Estimates for ideal, clean interfaces

{"compound": "Im-3m Ra(100) on P6222 TaGe2(10-11)", "method": "ML-r²SCAN+rVV10", "ideal work of separation [J/m²]": 1.81}
{"compound": "Ru(0001) on Y2Si2O7(110)", "method": "ML-r²SCAN+rVV10", "remark": "this method failed a lab check: work of separation", "ideal work of separation [J/m²]": 1.04}
{"compound": "Fd-3m Si(111) on P-3m1 MgI2(0001)", "method": "ML-r²SCAN+rVV10", "ideal work of separation [J/m²]": 0.3}
{"compound": "CdAs2(100) on BaCu2Se2(001)", "method": "ML-r²SCAN+rVV10", "ideal work of separation [J/m²]": 1}
{"compound": "Fm-3m ZrC(100) on Fmmm Cs2P3(111)", "method": "ML-r²SCAN+rVV10", "remark": "this method failed a lab check: work of separation", "ideal work of separation [J/m²]": 0.46}
{"compound": "Im-3m Fe(100) on Pm-3m TmAu(111)", "method": "ML-r²SCAN+rVV10", "ideal work of separation [J/m²]": 2.78}
{"compound": "BaBr2(100) on YN(100)", "method": "ML-r²SCAN+rVV10", "ideal work of separation [J/m²]": 0.35}
{"compound": "Si(100) on Zn3P2(001)", "method": "ML-r²SCAN+rVV10", "ideal work of separation [J/m²]": 1.28}
{"compound": "Mo2B(211) on CsCl(100)", "method": "ML-r²SCAN+rVV10", "remark": "this method failed a lab check: work of separation", "ideal work of separation [J/m²]": 0.78}
{"compound": "Zr3Te(101) on RuSb2(010)", "method": "ML-r²SCAN+rVV10", "remark": "this method failed a lab check: work of separation", "ideal work of separation [J/m²]": 2.48}
{"compound": "Zr(0001) on Al-terminated V2AlC(0001)", "method": "ML-r²SCAN+rVV10", "remark": "this method has passed no lab check, and failed one on pairs that react", "ideal work of separation [J/m²]": 3.47}
{"compound": "Sc2Se3(001) on Na2PtO2(011)", "method": "ML-r²SCAN+rVV10", "ideal work of separation [J/m²]": 0.84}